## KAlF4 (001) contacted by TiSi2 (010) [Fddd]
ML-r2SCAN+rVV10 with HSE06 band edges results
remark: this method failed a lab check
electron barrier: 5.41 eV

## Ti4MnTl5Hg7 (P42/mmc, #131), Ti hopping between interstitial positions, path: the easiest
ML-r2SCAN on a learned potential's paths results
migration barrier: 0.67 eV